Pb(111) on TiO2-ended BaTiO3(001) (cubic perovskite structure) by ML-r2SCAN+rVV10 with HSE06 band edges -> Φ_Bn 0.02 eV
double perovskite InO6Sr2Ta by ML-r2SCAN (remark: without LO-TO splitting) -> highest-frequency Γ mode without LO–TO splitting 813 cm^-1
Ir3Y5 in P63/mcm, No. 193 by ML-r2SCAN -> K_0 89 GPa
Br6NaU in C2, No. 5 by ML-r2SCAN+U+rVV10 and HSE06 -> static k value 6.17
GeSe2Sr2Te2 in P21/m, No. 11, v(Ge) by ML-r2SCAN+rVV10 with HSE06 band edges (remark: further charges may be stable) -> transition level ε(+1/0) measured from the VBM 0.45 eV
Br2PdTe6 in P-1, No. 2 by ML-r2SCAN+rVV10 (remark: without LO-TO splitting) -> highest-frequency Γ mode without LO–TO splitting 198 cm^-1
F6KLiRu in P312, No. 149 by ML-r2SCAN+rVV10 -> estimated bandgap 0.63 eV
ILa5Sn3 in P63/mcm, No. 193 by ML-r2SCAN -> modulus of rigidity 31.0 GPa
AgMgAsO4 in I-4, N on O's site by ML-DD-RSH-CAM (remark: further charges may be stable) -> transition level ε(0/-1) measured from the VBM 3.97 eV
YOF(0001) (R-3m)/RbO(011) (Immm) stack by ML-r2SCAN+rVV10 with HSE06 band edges -> valence band discontinuity ΔE_v (positive if higher in YOF) -4.54 eV
SO2ClF in Pca21 by ML-r2SCAN+rVV10 -> estimated bandgap 5.58 eV
Nb6PtV in Pm-3, No. 200 by ML-r2SCAN -> formation energy per atom -0.23 eV/atom